Estimates for ideal, clean interfaces

Pm3̄m TbZn (111)/Fm3̄m SrO (100) was studied in surrogate r2SCAN+rVV10 (remark: this method failed a lab check: work of separation), where its work per unit area to separate the interface into two free surfaces equals 1.23 J/m². Fm-3m CoSi2(111) on Pmc21 AlInN2(010) [wurtzite (10-10)] was studied in surrogate r2SCAN+rVV10 (remark: this method failed a lab check: work of separation), where its work per unit area to separate the interface into two free surfaces equals 2.54 J/m².